Estimated by a model fitted to DFT

formula & space group & case & method & remark & result \\
\hline
cuprite Cu2O & - & chromium interstitial beside aluminum substituting for copper & estimated HSE06 & shallow levels aren't counted & transition level above valence band (+2/+1) 0.89 eV \\
zinc-blende GaAs & - & F on As's site next to N on As's site & ML-predicted HSE06 & shallow levels aren't counted & transition level above valence band (+1/0) 0.67 eV \\
α-quartz GeO2 & P3121 & P substituting for Ge paired with Sr substituting for Ge & ML-HSE06 & shallow levels aren't counted & transition level for +1/0 relative to the VBM 1.65 eV \\
YOF & - & interstitial Cr atom, q = 0, rhombohedral & ML-predicted r2SCAN & - & migration barrier 1.71 eV \\
rhombohedral LaAlO3 & - & substitutional Y on the Al site in the first coordination shell of a vacant La site & ML-estimated HSE06 & shallow levels aren't counted & ε(-1/-3) − E_V 1.05 eV \\
bulk 2H-MoS2 & - & substitutional Cl on the S site next to the F-on-S substitution & ML-HSE06 & shallow levels aren't counted & position of the +1/0 level above the VBM 0.62 eV \\
zincite (ZnO) & - & Cl on O's site next to interstitial Cu & ML-HSE06 & shallow levels aren't counted & transition level for +3/+2 relative to the VBM 0.35 eV \\
tetragonal rutile SnO2 & - & Ge at a site normally held by Sn with a single As atom replacing O as its nearest neighbour & ML-HSE06 & - & binding energy of the complex formed via As_O(+5) + Ge_Sn(0) → As_O–Ge_Sn(+5) 1.1 eV \\